# Learned estimates of DFT results for materials that may not exist

Task: estimate the ML-r2SCAN+rVV10 result for La4V2Au4O13 in P-1.
Answer: ΔE_f -2.5 eV/atom

Task: estimate the ML-r2SCAN meta-GGA result for Nd2OS2 in I4_1md.
Answer: conduction-band effective mass 0.6 mₑ

Task: estimate the ML-r2SCAN+rVV10 with HSE06 band edges result for tetragonal Bi2O2Te (103) on a cubic BaSnO3 (110) substrate, lattice match 2.
Answer: band offset VBM(film) − VBM(substrate) 2.6 eV

Task: estimate the ML-r2SCAN meta-GGA result for NiBe3O4 in Pmn2_1.
Answer: direction-averaged coefficient of linear thermal expansion (CLTE) at 300 K 6 10⁻⁶/K

Task: estimate the ML-r2SCAN+U result for CoGaRhO4 in P4_122.
Answer: estimated energy band gap 1.8 eV

Task: estimate the ML-RPBE result for the (130) surface of CaMn4Nb6 in Cmcm.
Answer: energy of nitrogen adsorption with the revised Perdew–Burke–Ernzerhof (RPBE) functional -2.2 eV

Task: estimate the ML-r2SCAN+rVV10 result for Mo2GaBi in Pnma.
Answer: plasma frequency 2.9 eV

Task: estimate the ML-r2SCAN+rVV10 result for K2ZrHgSe2I12 in Pm.
Answer: estimated energy band gap 1.6 eV